Formula & Symmetry & Functional & Surface energy γ [J m-2] \\
\hline
Ag₂Ga₃(0001) slab & P3̄m1, #164 & ML-r2SCAN meta-GGA & 0.58 \\
BaSr₃Ta₂Co₂O₁₂(213̄) slab & Pm, #6 & ML-r2SCAN meta-GGA & 1.41 \\
BiSb₂Se₅(101̄) slab & C2/m, #12 & ML-r²SCAN+rVV10 & 0.27 \\
CaMoC₂(101̄3) slab & P6₃/mmc, #194 & ML-r2SCAN meta-GGA & 1.16 \\